Estimates for ideal, clean interfaces

{"formula": "Pm-3n Mo3Si(100) on P4/mbm RbAlF4(001)", "xc": "ML-predicted r2SCAN+rVV10", "remark": "this method failed a lab check: work of separation", "interface separation energy [J/m^2]": 0.37}
{"formula": "Ti(0001) (P63/mmc) on top of La2O3(01-11) (P-3m1)", "xc": "ML-predicted r2SCAN+rVV10", "remark": "this method failed a lab check: work of separation", "interface separation energy [J/m^2]": 1.84}
{"formula": "I4/mmm TiAl3(112) on R-3 La4Ti3O12(0001)", "xc": "ML-predicted r2SCAN+rVV10", "remark": "this method failed a lab check: work of separation", "interface separation energy [J/m^2]": 1.2}
{"formula": "CrO2(101) (P42/mnm) on top of InVO4(010) (Cmcm)", "xc": "ML-predicted r2SCAN+rVV10", "remark": "this method failed a lab check: work of separation", "interface separation energy [J/m^2]": 1.35}
{"formula": "I41/a SrMoO4(001) on Fm-3m HoN(100)", "xc": "ML-predicted r2SCAN+rVV10", "interface separation energy [J/m^2]": 0.77}
{"formula": "Pm-3m LiTl(111) on I4/mmm TiAl3(112)", "xc": "ML-predicted r2SCAN+rVV10", "interface separation energy [J/m^2]": 1.55}
{"formula": "TiN(100) (Fm-3m) on top of YbSi2(11-20) (P6/mmm)", "xc": "ML-predicted r2SCAN+rVV10", "interface separation energy [J/m^2]": 1.13}
{"formula": "MnPt(110) (P4/mmm) on top of HfSi2(010) (Cmcm)", "xc": "ML-predicted r2SCAN+rVV10", "interface separation energy [J/m^2]": 3.69}
{"formula": "Tl(0001) coating on rock salt-type NbC(001)", "xc": "ML-predicted r2SCAN+rVV10", "remark": "this method has passed no lab check, and failed one on pairs that react", "work of interfacial separation per unit area [J/m^2]": 0.96}
{"formula": "ScAl3N4(010) (Cm) [wurtzite (11-20)] on top of InGaN2(010) (Pmc21) [wurtzite (10-10)]", "xc": "ML-predicted r2SCAN+rVV10", "interface separation energy [J/m^2]": 1.89}
{"formula": "PtTe(0001) (R-3m) on top of Hf(0001) (P63/mmc)", "xc": "ML-predicted r2SCAN+rVV10", "interface separation energy [J/m^2]": 2.35}
{"formula": "TaNi3(010) (Pmmn) on top of NbGe2(0001) (P6222)", "xc": "ML-predicted r2SCAN+rVV10", "interface separation energy [J/m^2]": 4.16}